# A fitted model's guesses (not simulated directly)

Task: estimate the ML-r2SCAN+D3 result for amorphous As43S42Se15 (remark: a learned potential made the glass).
Answer: estimated gap without tail states 1.92 eV